Output of a DFT surrogate for materials that may not exist (not first-principles results)

| crystal | space group | method | surface energy σ [J/m2] |
|---|---|---|---|
| Au8Ga2Ge(11-1) surface | No. 12 | ML-r2SCAN meta-GGA | 0.69 |